At the ML-r²SCAN+rVV10 level, the lithium digermanate (1 3 2) surface (Imm2, No. 44) shows an ionization energy of 6.7 eV.

At the ML-DFT (r2SCAN) level, the Na2CdSiS4 (0 1 0) surface (Pmn21, No. 31) shows an ionization energy of 5.1 eV.